Estimates, from a fitted model

# ML-estimated static dielectric constant
Sr2Si2PdO7 7.6
gadolinium titanium niobate (GdTiNbO6) 31
Ca5Sb2Ta2O15 23
SrAlFeCl2O11 7.3
Lu0.15Dy0.85CrO3 18
Ca4YB3O9.25S0.75 10
Sr5Ti2Si6O21 12
Sr2Zr2CoO7 22